Neural-network predictions for known or invented materials (not first-principles results):

Formula & Space group & Functional & Estimated E$_{gap}$ [eV] \\
\hline
MoAlSbO$_6$ & No. 163 & ML-DFT (r2SCAN) & 0.3 \\
W$_3$Li$_4$Ra$_2$Se$_6$S$_4$ & No. 163 & ML-DFT (r2SCAN) & 1.2 \\